Compound, Symmetry, System, Functional, Migration barrier [eV]
Ca₂TiO₄, P4₃22, "vacancy-mediated Ca self-diffusion, ion charge: 2, path: the easiest", ML-r2SCAN on a learned potential's paths, 0.83